Machine-learning estimates, not calculations

{"formula": "monoclinic HfO2", "case": "O monovacancy and substitutional I on the O site side by side", "xc": "ML-HSE06", "neutral binding energy [eV]": 1.31}